Estimated by a model fitted to DFT

compound	functional	remark	work of separation [J/m²]
Fm-3m PtIn2(111) on Pnnm FeAs2(001)	surrogate r²SCAN+rVV10	this method failed a lab check: work of separation	1.79
Pbcn V2C(110) on I4/m Ti5Te4(100)	surrogate r²SCAN+rVV10	-	2.26
F-43m BP(110) on P63/mmc LiO(10-12)	surrogate r²SCAN+rVV10	-	3.65
Pd₂Ge(112̄1) on CuRhO₂(101̄4)	surrogate r²SCAN+rVV10	this method failed a lab check: work of separation	1.86
CuAl₂(211) on RuAl₂(111)	surrogate r²SCAN+rVV10	this method failed a lab check: work of separation	2.65
Tc(0001) on TeO₃(123̄2)	surrogate r²SCAN+rVV10	this method failed a lab check: work of separation	4.84
Ce(001)/baddeleyite-type ZrO₂(1̄11) stack	surrogate r²SCAN+rVV10	this method failed a lab check: a work of adhesion's change between two substrates	1.72
Pnma PdGe(011) on Fm-3m Cu(111)	surrogate r²SCAN+rVV10	-	2.42
Cmcm SrSn(001) on Pna21 ZnSiN2(100)	surrogate r²SCAN+rVV10	this method failed a lab check: work of separation	1.5
V₃Sn(100) on BaAgSb(101̄0)	surrogate r²SCAN+rVV10	this method failed a lab check: work of separation	1.45
Cu(001)/Ti-terminated Ti₂GaC(0001) stack	surrogate r²SCAN+rVV10	this method has passed no lab check, and failed one on pairs that react	4.38
HfRu(110) on YScO₃(001)	surrogate r²SCAN+rVV10	this method failed a lab check: work of separation	2.65
TiSi(210) on Ca₂ZnN₂(001)	surrogate r²SCAN+rVV10	this method failed a lab check: work of separation	1.54
Re(0001) on W₅Si₃(110)	surrogate r²SCAN+rVV10	-	5.48
Immm Nb3B4(001) on Pnma LaAsTe(100)	surrogate r²SCAN+rVV10	this method failed a lab check: work of separation	2.22
SrSn(010) on Ti₈C₅(0001)	surrogate r²SCAN+rVV10	-	1.72
LaCuO₃(011̄2) on AlNbO₄(201̄)	surrogate r²SCAN+rVV10	this method failed a lab check: work of separation	1.16
Sc₂C(0001) on Ti₅Te₄(100)	surrogate r²SCAN+rVV10	-	1.23
Pm-3m ScAl3(100) on Fm-3m Ni(110)	surrogate r²SCAN+rVV10	-	4.51
cubic CuI(111)B on SrZn₂As₂(0001)	surrogate r²SCAN+rVV10	-	0.57
AgMg(110)/Ti-terminated Ti₂AlN(0001) stack	surrogate r²SCAN+rVV10	this method has passed no lab check, and failed one on pairs that react	3.29
Cmcm Pd3Te2(010) on F-43m TiNiSn(110)	surrogate r²SCAN+rVV10	this method failed a lab check: work of separation	2.46
In(101)/WC-terminated W₂C(110) stack	surrogate r²SCAN+rVV10	this method has passed no lab check, and failed one on pairs that react	2.44
hexagonal C(0001) on Ni₃S₂(101̄1)	surrogate r²SCAN+rVV10	-	0.39
Co(0001)/LiCl(001) stack	surrogate r²SCAN+rVV10	this method failed a lab check: a work of adhesion's change between two substrates	0.4
SiC(111)A [F4̄3m] on rhombohedral MoS₂(0001)	surrogate r²SCAN+rVV10	-	1
P-3m1 CaI2(0001) on R-3m RbLuS2(10-14)	surrogate r²SCAN+rVV10	-	0.22
TiRe(111) on Cr₅B₃(001)	surrogate r²SCAN+rVV10	-	5.66
Fm-3m Au(111) on P-6m2 ZrTe(10-11)	surrogate r²SCAN+rVV10	-	2.37
Fm-3m Ir2P(111) on Fm-3m LiF(100)	surrogate r²SCAN+rVV10	this method failed a lab check: work of separation	0.31
Ni₃Si(100) on Cr(100)	surrogate r²SCAN+rVV10	-	4.21
V(100) on YbIn(110)	surrogate r²SCAN+rVV10	-	2.5